| Formula | Space group | Functional | Predicted energy gap [eV] |
|---|---|---|---|
| CdIn4Sb4Se | R3m | ML-GW (G0W0@HSE06) | 0.4 |
| ordered K₀.₆Na₀.₄I | P6₅22 | ML-DD-r²SCANH with spin-orbit coupling | 5.9 |
| C₇H₈AgN₃O₄ | P1̄ | ML-HSE06 | 3.7 |
| CaTh₄(PO₄)₆ | I4̄m2 | ML-DD-RSH-CAM with spin-orbit coupling | 9.2 |
| SnSi2P4 | I-42m | ML-HSE06 | 0.8 |
| Rb₃InBi₂ | Ibam | ML-HSE06 | 0.4 |
| Mn₇CoSe₈S₁₆ | P3 | ML-HSE06 | 0.0 |
| Ca2ScGa6Sb2N4 | P-31c | ML-HSE06 | 0.0 |
| CeAg2O3 | C2/m | an ML model of an optimally tuned hybrid with spin-orbit coupling | 3.0 |
| ordered Cd₀.₂₅Zn₀.₇₅Te | I4̄2m | ML-DD-r²SCANH with spin-orbit coupling | 2.1 |
| Sr₄Mn₂NCl₉ | Fd3̄m | ML-HSE06 | 3.8 |
| LiY₂PSe₂ | P3̄m1 | ML-HSE06 | 1.0 |
| MnAs₂S₄ | P6̄ | ML-HSE06 | 2.0 |
| CsCu2H3 | Cmcm | ML-HSE06 | 2.6 |
| Cs₂HfSnW₂O₈(AsO₄)₂ | P1 | ML-DD-r²SCANH with spin-orbit coupling | 6.7 |
| GeSiS | C222 | ML-HSE06 | 0.9 |
| Na₂CaBr₄ | Cmmm | ML-DD-r²SCANH with spin-orbit coupling | 7.4 |
| AgHgCd₂InTeS₄ | P2₁ | ML-DD-RSH-CAM with spin-orbit coupling | 1.6 |
| ordered SrMg₀.₅Zn₀.₅SeO | P2₁/m | ML-HSEsol | 3.4 |
| C₁₆H₁₇ClO₂Sn | Cc | ML-HSE06 | 4.4 |
| NbMoGe₂ | Pc | ML-HSE06 | 0.0 |
| Rb₄CaZn₃F₁₂ | Im3̄m | ML-HSE06 | 6.9 |
| Rb₂Rh₃S₄ | Fmmm | ML-G0W0 with spin-orbit coupling | 1.7 |
| Ag₂GeF₆ | P3̄m1 | ML-HSE06 | 4.0 |